# ML estimates for materials that may not exist

[ML-r2SCAN] NiCu2AsN (Cmcm): R at λ = 650 nm = 53 %
[ML-r2SCAN] Nb4C2O (C2/m): R at λ = 650 nm = 55 %
[ML-r2SCAN] Rh2TlSc5Hf2 (I4cm): R at λ = 650 nm = 53 %
[ML-r2SCAN] Rh4Pd5In3Nb3Mg8 (P-3m1): R at λ = 650 nm = 56 %
[ML-r2SCAN] Zr4Sc2Al9In3 (Pmm2): R at λ = 650 nm = 54 %
[ML-r2SCAN] Zn4CuRhSr2 (Amm2): R at λ = 650 nm = 66 %
[ML-r2SCAN] Au12Ir16Sc8Mg24La5 (I4/mmm): R at λ = 650 nm = 58 %
[ML-r2SCAN] Ru2Cu3Zn25 (Cmmm): R at λ = 650 nm = 64 %